{"compound": "CsCl-type TbZn (111) deposited on rhombohedral GeSb₂Te₄ (0001)", "method": "ML-r2SCAN+rVV10", "shortest interfacial contact distance [Å]": 2.75}
{"compound": "trigonal CrSr₃Sb₂O₉", "space_group": "P3̄m1", "method": "ML-r2SCAN+U", "current spin polarisation P [%]": -20}
{"compound": "triclinic Pt₂Ir₇Ga₁₇Mn₈", "space_group": "P1̄", "method": "ML-r²SCAN", "C13 [GPa]": 94}
{"compound": "Cs2TiTe3", "space_group": "Cmcm", "method": "ML-r2SCAN+rVV10 shifted to the HSE06 gap", "E_onset (direct absorption, α = 1/μm) [eV]": 1.19}
{"compound": "tetragonal La₂BaO₄", "space_group": "I422", "method": "ML-r2SCAN+rVV10 shifted to the HSE06 gap", "RI at 589 nm (polarization ⊥ c)": 2.03}
{"compound": "monoclinic In₅Sr₇Si₃Ge₂", "space_group": "Pm", "method": "ML-r²SCAN", "C_abs/V of a small sphere in water (700–1350 nm) [μm²/μm³]": 4.37}
{"compound": "triclinic CuH₁₀V₄O₁₆", "space_group": "P1̄", "method": "ML-r2SCAN+rVV10", "ΔE to next CB (same spin) [eV]": 0.21}
{"compound": "Ti6Si2Sn12TeP4Se2", "space_group": "P-4m2", "method": "ML-r²SCAN", "ε2 at 2 eV excluding the intraband (Drude) term": 27.9}